Estimates from a network trained on simulations for real and hypothetical materials (not first-principles results):

| Formula | Space group | Theory | Result |
|---|---|---|---|
| K6CdAg5Ir3Cl22 | Pm | ML-r²SCAN+rVV10 | effective mass of electrons 1.54 m₀ |
| tetragonal TiZrPdAu | P4mm, tetragonal | ML-r2SCAN meta-GGA | ω<sub>p</sub> 3.97 eV |